Estimates for ideal, clean interfaces

## cubic Co2FeAl (110) on a tetragonal AuI (001) substrate
estimated r2SCAN+rVV10 results
remark: this method failed a lab check: work of separation
ideal work of separation (W_sep): 0.8 J/m2

## P4/mmm NbIr(101) on R-3c RhF3(10-14)
estimated r2SCAN+rVV10 results
remark: this method failed a lab check: work of separation
ideal work of separation (W_sep): 3.4 J/m2

## tetragonal MoO2 (100) on a monoclinic AlNbO4 (20-1) substrate
estimated r2SCAN+rVV10 results
remark: this method failed a lab check: work of separation
ideal work of separation (W_sep): 0.8 J/m2

## Cd (0001) bonded to MoB2 (10−14)
estimated r2SCAN+rVV10 results
remark: this method has passed no lab check, and failed one on pairs that react
separation work: 1.7 J/m2

## Fm-3m HfB12(110) on P63/mmc Ti(0001)
estimated r2SCAN+rVV10 results
ideal work of separation (W_sep): 6.3 J/m2

## orthorhombic Ag3Sn (001) on an orthorhombic ZrSi (010) substrate
estimated r2SCAN+rVV10 results
ideal work of separation (W_sep): 1.7 J/m2

## P4/mmm FeNi(001) on Cmcm Fe3Al2Si4(010)
estimated r2SCAN+rVV10 results
ideal work of separation (W_sep): 3.6 J/m2

## cubic Ag (110) on a trigonal Pr2O2Se (01-11) substrate
estimated r2SCAN+rVV10 results
remark: this method failed a lab check: work of separation
ideal work of separation (W_sep): 0.8 J/m2

## P63/mmc MoS2(0001) on Fm-3m Tl2PtCl6(111)
estimated r2SCAN+rVV10 results
ideal work of separation (W_sep): 0.3 J/m2

## cubic LiTl (110) on a cubic Cu15Si4 (110) substrate
estimated r2SCAN+rVV10 results
ideal work of separation (W_sep): 2.1 J/m2

## Im-3m W(110) on P63/mmc Na3Sb(0001)
estimated r2SCAN+rVV10 results
remark: this method failed a lab check: work of separation
ideal work of separation (W_sep): 1.1 J/m2

## cubic VTc (100) on an orthorhombic SiSe2 (010) substrate
estimated r2SCAN+rVV10 results
remark: this method failed a lab check: work of separation
ideal work of separation (W_sep): 2.4 J/m2